Neural-network predictions for known or invented materials.

a-HfO2–ZrO2–Al2O3–La2O3 (47.3 mol% HfO2, 31.5 mol% ZrO2, 11.5 mol% Al2O3, 9.7 mol% La2O3) by ML-r²SCAN+rVV10 (remark: a learned potential made the glass) → E 129 GPa